Estimates, from a fitted model

Columns: ML-estimated fundamental band gap [electronvolts]; ML-estimated high-frequency dielectric constant; ML-estimated static dielectric constant ε_s
CsY(Te2O5)2 3.49 4.04 20.2
K2S(Br2O7)2 4.77 3.04 7.2
LaCdAsSe4 1.72 8.4 20.0
ZnNiO3 1.55 7.3 13.9
Zr2Ag9P3Se13 1.52 8.3 13.1
As0.1Sb1.9O3 3.32 4.80 16.6
TeS7F2 2.33 5.1 10.0
Li2Ge2O4 4.60 3.34 8.4